{"formula": "Nb5Hg2Te2", "sg": "I4/mmm", "xc": "ML-r2SCAN+rVV10", "formation energy from the elements [eV atom⁻¹]": -0.18}
{"formula": "monoclinic Th2Ni2As3PO16", "sg": "P2/c", "xc": "ML-r2SCAN+U", "formation energy from the elements [eV atom⁻¹]": -2.32}
{"formula": "monoclinic In31AsSe32S16", "sg": "Cm", "xc": "ML-HSEsol", "formation energy from the elements [eV atom⁻¹]": -0.58}
{"formula": "Cr2Pt9Ru", "sg": "Cmmm", "xc": "ML-DFT (r2SCAN)", "formation energy from the elements [eV atom⁻¹]": -0.21}